Neural-network predictions for known or invented materials

O6 Pb1 Se2 Zn1 in #146
functional: ML-r2SCAN
CBM effective mass: 1.2 m₀

HfZn2 on GaAs(001)
functional: ML-r²SCAN with HSE06 band edges
remark: this method failed a lab check
E_c − E_F at the interface: 0.5 eV

MgCd4Hg4Te8Se in P-43m
functional: ML-TASK
estimated bandgap energy: 1.2 eV

amorphous Zn55Si45 oxynitride with 37% N
functional: ML-r²SCAN+rVV10
remark: a learned potential made the glass
formation energy relative to the pure elements: -1.7 eV/atom

Ga2 In1 Sb1 in #59
functional: ML-r²SCAN+rVV10
estimated bandgap energy: 0.0 eV

Ir1 K3 Na1 Se11 Ta3 in #9
functional: ML-evGW0
estimated bandgap energy: 2.5 eV

Li3 Na1 Se2 in #72
functional: ML-r2SCAN
hole eff. mass: 1.2 m₀

AlSb₀.₈₁₂₅As₀.₁₈₇₅/ZnSe heterostructure, coherently strained to (110)-oriented InAs
functional: ML-HSE06 with spin–orbit coupling
remark: this method failed a lab check
conduction band offset of the second layer with respect to the first layer: -1.0 eV

glassy Se₀.₄₁S₀.₂₃Si₀.₁₉Ge₀.₁₇
functional: ML-r²SCAN+D3
remark: a learned potential made the glass
estimated gap without tail states: 2.2 eV

Ag3 Np1 Pb2 S6 in #12
functional: ML-HSE06
estimated bandgap energy: 0.4 eV

amorphous Sn48Ge38Si14 oxide
functional: ML-r2SCAN
remark: a learned potential made the glass
ε_s: 10

molybdenum(IV) selenide (MoSe₂) in #160, Pm atom occupying a Mo lattice site
functional: ML-HSE06
remark: further charges may be stable; 4f levels left out
acceptor ionization energy (1-/0): 0.2 eV

Np3GaH3Br21 in C2/m
functional: ML-HSE06
high-frequency dielectric constant ε_∞: 3.7

Nb4W3Pd in P4/mmm
functional: ML-r2SCAN
rigidity modulus: 72 GPa

tetragonal TaO₂(100)/tetragonal Ru₂Si(001), fit 2
functional: ML-r²SCAN+rVV10
remark: this method failed a lab check
interface separation energy: 2.2 J/m^2

Gd2LaH3O3 in Imm2
functional: ML-r2SCAN
estimated bandgap energy: 3.3 eV

glassy Ta₀.₄₈Y₀.₄₄Al₀.₀₈O₁.₉₈
functional: ML-r²SCAN+rVV10
remark: a learned potential made the glass
formation energy relative to the pure elements: -3.4 eV/atom

Ta8Ti5Mn2Nb5 in R-3m
functional: ML-r2SCAN
rigidity modulus: 50 GPa

Co1 Sb1 Zn1 (110) surface in #216
functional: ML-PBEsol
specific surface energy: 1.2 J/m^2

Ca3Cr2O6 in I4/mmm
functional: ML-HSE06
estimated bandgap energy: 2.4 eV

C₉H₁₂Cl₂NO₄P (111) surface in #2, from the bulk band edges
functional: ML-r²SCAN+rVV10
VBM depth below vacuum: 6.2 eV

Cr1 Fe1 Si1 in #65, migration of the Fe vacancy, path: the easiest
functional: ML-r²SCAN on a learned potential's paths
E_m: 1.6 eV

I4/mmm Ba2HfS4(001) on C2/m Al2O3(100)
functional: ML-r²SCAN+rVV10 with HSE06 band edges
valence band offset of the film with respect to the substrate: 2.3 eV

Cs1 F6 Fr1 Mg1 Zn1 in #5
functional: ML-r2SCAN
rigidity modulus: 25 GPa